Neural-network predictions for possibly hypothetical materials (not calculations).

ML-r²SCAN+rVV10 with HSE06 band edges run on Pb (111)/In2O3 (0001) (corundum structure) finished: electron barrier = -0.31 eV
ML-r²SCAN+rVV10 with HSE06 band edges run on Al3Sc (111)/TeO2 (101) (paratellurite structure) finished: electron barrier = 1.46 eV
ML-r²SCAN+rVV10 with HSE06 band edges run on Co (0001)/SnO2 (100) (rutile structure) finished: electron barrier = -0.24 eV
ML-r²SCAN+rVV10 with HSE06 band edges run on Pt (111)/MgGa2O4 (001) (spinel structure) finished: electron barrier = 2.35 eV
ML-r²SCAN+rVV10 with HSE06 band edges run on Cr(110) on LiCl(110) (rock salt structure) finished: electron barrier = 2.83 eV
ML-r²SCAN+rVV10 with HSE06 band edges run on Zr (0001)/Na2O (111) (antifluorite structure) finished: electron barrier = 2.18 eV
ML-r²SCAN+rVV10 with HSE06 band edges run on Pd(111) on BeAl2O4(100) (olivine structure) finished: electron barrier = 5.82 eV
ML-r²SCAN+rVV10 with HSE06 band edges run on Fe (110)/LaAlO3 (10−10) (rhombohedral perovskite structure) finished: electron barrier = 1.67 eV
ML-r²SCAN+rVV10 with HSE06 band edges run on Ti (0001)/HfSiO4 (101) (zircon structure) finished: electron barrier = 2.50 eV
ML-r²SCAN+rVV10 with HSE06 band edges run on Ta (110)/PbF2 (111) (fluorite structure) finished: electron barrier = 2.26 eV
ML-r²SCAN+rVV10 with HSE06 band edges run on Zr (0001)/ZnO (10−10) (wurtzite structure) finished: electron barrier = -0.25 eV
ML-r²SCAN+rVV10 with HSE06 band edges run on Pd (111)/MgCO3 (10−14) (calcite structure) finished: electron barrier = 3.28 eV
ML-r²SCAN+rVV10 with HSE06 band edges run on Zn (0001)/BaWO4 (101) (scheelite structure) finished: electron barrier = 2.54 eV
ML-r²SCAN+rVV10 with HSE06 band edges run on V (110)/ZnO (10−10) (wurtzite structure) finished: electron barrier = -0.29 eV
ML-r²SCAN+rVV10 with HSE06 band edges run on Au (001)/CaO (001) (rock salt structure) finished: electron barrier = 3.43 eV
ML-r²SCAN+rVV10 with HSE06 band edges run on V(110) on YAlO3(001) (orthorhombic perovskite structure) finished: electron barrier = 2.66 eV
ML-r²SCAN+rVV10 with HSE06 band edges run on Al (111)/LaPO4 (010) (monazite structure) finished: electron barrier = 2.75 eV
ML-r²SCAN+rVV10 with HSE06 band edges run on Ir (111)/YVO4 (110) (zircon structure) finished: electron barrier = 0.72 eV
ML-r²SCAN+rVV10 with HSE06 band edges run on Rh (111)/LiF (001) (rock salt structure) finished: electron barrier = 6.52 eV
ML-r²SCAN+rVV10 with HSE06 band edges run on Pb (111)/ScPO4 (100) (zircon structure) finished: electron barrier = 1.73 eV
ML-r²SCAN+rVV10 with HSE06 band edges run on Ni(001) on LaAlO3(11−20) (rhombohedral perovskite structure) finished: electron barrier = 1.64 eV
ML-r²SCAN+rVV10 with HSE06 band edges run on Cr (110)/BeO (11−20) (wurtzite structure) finished: electron barrier = 4.85 eV
ML-r²SCAN+rVV10 with HSE06 band edges run on Na(110) on LaScO3(010) (orthorhombic perovskite structure) finished: electron barrier = 1.93 eV
ML-r²SCAN+rVV10 with HSE06 band edges run on Ir(001) on WO3(001) (monoclinic tungsten trioxide structure) finished: electron barrier = 0.27 eV